Surrogate-model predictions

estimated r2SCAN+rVV10 gives Cu(001) on TiO2(001) (anatase structure) (remark: this method failed a lab check: a work of adhesion's change between two substrates) an interfacial cleavage energy of 1.12 J m-2.